Machine-learning estimates, not calculations

Calculations on a Ti2AlC(0001) [P63/mmc]/Sc5Si3(0001) [P63/mcm] junction with ML-predicted r2SCAN+rVV10 yield a work of separation of 3.63 J/m².